crystal & space group & system & theory & remark & result \\
\hline
hexagonal SnMoS₂ & P6̄m2, hexagonal & - & ML-r²SCAN & without LO-TO splitting & highest zone-center phonon 409 cm-1 \\
YZn(110) (Pm3̄m) contact to Ca₂Ga₂O₅(010) (Ima2), fit 2 & - & - & ML-r²SCAN+rVV10 with HSE06 band edges & this method failed a lab check & electron barrier 0.35 eV \\
rhombohedral Ge (011̄2) & R3̄m, rhombohedral & - & ML-r²SCAN+D4 & - & work function 4.65 eV \\
Sn2Pd3S5O20 & P-1 & (110) surface & ML-r²SCAN & - & ionization potential 6.91 eV \\
cubic TiAs (100) & Fm3̄m, cubic & - & ML-RPBE & - & adsorption energy of N by RPBE 0.52 eV \\
palladium diarsenide (100) (Pa3̄) contact to magnesium phosphide (100) (Ia3̄) & - & - & ML-r²SCAN+rVV10 with HSE06 band edges & this method failed a lab check & electron barrier 0.89 eV \\
amorphous Mg₁₆Sb₄₅Te₃₉ & - & - & ML-r²SCAN+rVV10 & a learned potential made the glass & formation energy -0.18 eV/atom \\
Zr₅Ge₃(101̄0) (P6₃/mcm) contact to lithium iodide (100) (Fm3̄m) & - & - & ML-r²SCAN+rVV10 with HSE06 band edges & this method failed a lab check & electron barrier 1.38 eV \\
orthorhombic Cu₂MgO₃ & Immm, orthorhombic & - & ML-r²SCAN & - & formation energy -1.43 eV/atom \\
BaAlSi & Cmcm & - & ML-r²SCAN+rVV10 & - & formation energy -0.42 eV/atom \\
amorphous Ti₀.₆₄Sr₀.₃₆O₁.₆₄ & - & - & ML-r²SCAN+rVV10 & a learned potential made the glass & Young's modulus 84 GPa \\
amorphous Ti64As22Al14 oxynitride with 20% N & - & - & ML-HSE & a learned potential made the glass & predicted gap with tail states 3.09 eV \\